Surrogate-model predictions

1. Fd-3m LiGa(100) on Fm-3m Cu(111): estimated r²SCAN+rVV10 work of separation 2.25 J/m^2
2. cubic TiRu(110)/hexagonal Y5Ge3(0001): estimated r²SCAN+rVV10 work of separation 3.02 J/m^2
3. cubic LaZn(110)/cubic KI(100): estimated r²SCAN+rVV10 (remark: this method failed a lab check: work of separation) work of separation 0.36 J/m^2
4. orthorhombic Nb2B3(010)/cubic Na2O(110): estimated r²SCAN+rVV10 (remark: this method failed a lab check: work of separation) work of separation 1.94 J/m^2
5. Pb(111) on top of LaScO3(010) (orthorhombic perovskite type): estimated r²SCAN+rVV10 (remark: this method failed a lab check: a work of adhesion's change between two substrates) work of separation 1 J/m^2
6. P41212 Ti5Si4(001) on Fm-3m ThGe(100): estimated r²SCAN+rVV10 work of separation 2.22 J/m^2
7. rhombohedral Ba3V2O8(0001)/rhombohedral Ba3P2O8(0001): estimated r²SCAN+rVV10 work of separation 1.28 J/m^2
8. tetragonal Mo5Si3(110)/hexagonal Zr(0001): estimated r²SCAN+rVV10 work of separation 4.1 J/m^2
9. cubic RbGeI3(110)/tetragonal Pb2ZrTiO6(100) [perovskite (110)]: estimated r²SCAN+rVV10 work of separation 0.91 J/m^2
10. P63/mmc Hf2S(10-10) on P63/mmc Ti(10-10): estimated r²SCAN+rVV10 work of separation 3.37 J/m^2
11. hexagonal NbN(10-12)/hexagonal LiPd(10-10): estimated r²SCAN+rVV10 work of separation 3.32 J/m^2
12. orthorhombic ZnSiN2(010)/rhombohedral InF3(10-14): estimated r²SCAN+rVV10 work of separation 2.48 J/m^2